{"compound": "CaMg7WO4(SO4)7", "space_group": "P1", "method": "ML-r²SCAN", "average lattice thermal conductivity κ_L at room temperature without isotope scattering (Boltzmann transport equation, r2SCAN) [W m⁻¹ K⁻¹]": 1.3}
{"compound": "As3Ca3NW2", "space_group": "Pmm2", "method": "ML-r²SCAN", "ω_p [eV]": 2.6}
{"compound": "AlN(000-1) contacted by NbNi3", "method": "ML-r²SCAN", "interfacial energy [J/m²]": 2.5}
{"compound": "RhSi15C16", "space_group": "Cm", "system": "(31-2) surface, from the bulk band edges", "method": "ML-HSE06", "valence band maximum below the vacuum level [eV]": 5.7}
{"compound": "AlBa3O8TiY", "space_group": "Pc", "system": "temperature: 300", "method": "ML-r²SCAN", "average lattice thermal conductivity κ_L at room temperature without isotope scattering (Boltzmann transport equation, r2SCAN) [W m⁻¹ K⁻¹]": 1.5}
{"compound": "Pd2Al3", "space_group": "Cmcm", "method": "ML-r2SCAN+rVV10", "shear modulus [GPa]": 66}
{"compound": "HgCdTe2(100) [P-4m2] [zincblende (110)] covered by LiGa(111) [Fd-3m]", "method": "ML-r2SCAN+rVV10 with HSE06 band edges", "remark": "this method failed a lab check", "n-type SBH [eV]": -0.2}
{"compound": "bilayer ZrNbS4", "method": "ML-r2SCAN+rVV10", "remark": "this method failed a lab check", "separation work [J/m²]": 0.33}